A fitted model's guesses for known or invented materials (not first-principles results).

According to ML-r²SCAN, Ag7Te2Sc2 [C2/m] has an unscreened Drude plasma energy of 2.94 eV.